Ca3Y2Si3O12 (Ia-3d) (temperature: 300) was studied in ML-DFT-r2SCAN, where its mean lattice thermal conductivity with one isotope of each element at 300 K by the Boltzmann equation in r2SCAN equals 2.98 W/(m K).
Within ML-r²SCAN+rVV10 with HSE06 band edges, a Sn(100) coating on La₂SiO₅(100) is found to have an electron barrier of 2.58 eV.